A fitted model's guesses

1. interface between Ir3Ca and a-HfSiO4: ML-r2SCAN (remark: a learned potential made the glass; this method failed a lab check) gate electrode EWF 3.88 eV
2. interface between Ta3Mo and a-SiO2: ML-r2SCAN (remark: a learned potential made the glass; this method failed a lab check) gate electrode EWF 4.04 eV
3. interface between crystalline PdAl and a-ZrO2: ML-r2SCAN (remark: a learned potential made the glass; this method failed a lab check) gate electrode EWF 3.93 eV
4. interface between Co3Lu and a-ZrO2: ML-r2SCAN (remark: a learned potential made the glass; this method failed a lab check) gate electrode EWF 3.75 eV
5. interface between crystalline Mo3AlN4 and a-HfSiO4, interfacial oxygen 7 nm⁻²: ML-r2SCAN (remark: a learned potential made the glass; this method failed a lab check) gate electrode EWF 5.35 eV
6. interface between largely disordered Ru3Pb and a-Al2O3, interfacial oxygen 4.5 nm⁻²: ML-r2SCAN (remark: a learned potential made the glass; this method failed a lab check) gate electrode EWF 5.26 eV
7. interface between Zr3Si and a-Al2O3: ML-r2SCAN (remark: a learned potential made the glass; this method failed a lab check) gate electrode EWF 3.67 eV
8. interface between crystalline TiZrN2 and a-Al2O3: ML-r2SCAN (remark: a learned potential made the glass; this method failed a lab check) gate electrode EWF 3.21 eV
9. interface between crystalline Hf3ZrN4 and a-ZrO2: ML-r2SCAN (remark: a learned potential made the glass; this method failed a lab check) gate electrode EWF 3.46 eV
10. interface between Au3Ta and a-Al2O3: ML-r2SCAN (remark: a learned potential made the glass; this method failed a lab check) gate electrode EWF 4.58 eV
11. interface between LuV and a-ZrO2: ML-r2SCAN (remark: a learned potential made the glass; this method failed a lab check) gate electrode EWF 3.57 eV
12. interface between Pt3Be and a-HfO2: ML-r2SCAN (remark: a learned potential made the glass; this method failed a lab check) gate electrode EWF 4.86 eV
13. interface between CrW and a-HfO2, interfacial oxygen 2 nm⁻²: ML-r2SCAN (remark: a learned potential made the glass; this method failed a lab check) gate electrode EWF 4.06 eV
14. interface between largely disordered Sc3Ir and a-ZrO2: ML-r2SCAN (remark: a learned potential made the glass; this method failed a lab check) gate electrode EWF 3.52 eV
15. crystalline HfMo on amorphous SiO2: ML-r2SCAN (remark: a learned potential made the glass; this method failed a lab check) gate electrode EWF 3.78 eV
16. interface between crystalline Mo3WN4 and a-Al2O3: ML-r2SCAN (remark: a learned potential made the glass; this method failed a lab check) gate electrode EWF 4.26 eV
17. W3Zr on amorphous SiO2: ML-r2SCAN (remark: a learned potential made the glass; this method failed a lab check) gate electrode EWF 3.86 eV
18. interface between largely disordered Ca3Ir and a-HfO2, interfacial oxygen 4.5 nm⁻²: ML-r2SCAN (remark: a learned potential made the glass; this method failed a lab check) gate electrode EWF 3.39 eV
19. interface between crystalline RhAu and a-HfO2: ML-r2SCAN (remark: a learned potential made the glass; this method failed a lab check) gate electrode EWF 5.14 eV
20. interface between NbTa and a-HfO2: ML-r2SCAN (remark: a learned potential made the glass; this method failed a lab check) gate electrode EWF 3.74 eV
21. Be3Ti on amorphous Al2O3 with 7 O/nm² between them: ML-r2SCAN (remark: a learned potential made the glass; this method failed a lab check) gate electrode EWF 3.90 eV
22. interface between Mg3Ni and a-Al2O3: ML-r2SCAN (remark: a learned potential made the glass; this method failed a lab check) gate electrode EWF 3.36 eV
23. Ta3Ca on amorphous HfSiO4: ML-r2SCAN (remark: a learned potential made the glass; this method failed a lab check) gate electrode EWF 3.68 eV
24. interface between CaMo and a-ZrO2: ML-r2SCAN (remark: a learned potential made the glass; this method failed a lab check) gate electrode EWF 3.56 eV